ML estimates for possibly hypothetical materials (not calculations).

Task: estimate the ML-DFT (r2SCAN) result for an OsRu/a-HfO₂ stack (remark: a learned potential made the glass).
Answer: work of separation with slabs frozen at the interface geometry 2.16 J/m^2

Q: What does ML-DFT (r2SCAN) give for a PdPt₃/a-HfO₂ stack (remark: a learned potential made the glass)?
A: The work of separation with slabs frozen at the interface geometry is 1.45 J/m^2.

Q: What does ML-DFT (r2SCAN) give for a V₃Sn/a-HfO₂ stack (remark: a learned potential made the glass)?
A: The work of separation with slabs frozen at the interface geometry is 1.32 J/m^2.

Q: What does ML-DFT (r2SCAN) give for a Ca₃Ir/a-HfO₂ stack (remark: a learned potential made the glass)?
A: The work of separation with slabs frozen at the interface geometry is 2.68 J/m^2.

Q: What does ML-DFT (r2SCAN) give for a crystalline AgTiN₂/a-Al₂O₃ stack (remark: a learned potential made the glass)?
A: The work of separation with slabs frozen at the interface geometry is 1.69 J/m^2.

Q: What does ML-DFT (r2SCAN) give for crystalline Pt3W on amorphous ZrO2 with 4.5 O/nm² between them (remark: a learned potential made the glass)?
A: The work of separation with slabs frozen at the interface geometry is 2.87 J/m^2.

Task: estimate the ML-DFT (r2SCAN) result for V3Pt on amorphous ZrO2 (remark: a learned potential made the glass).
Answer: work of separation with slabs frozen at the interface geometry 3.38 J/m^2

Task: estimate the ML-DFT (r2SCAN) result for a Pd₃Lu/a-HfO₂ stack (remark: a learned potential made the glass).
Answer: work of separation with slabs frozen at the interface geometry 2.19 J/m^2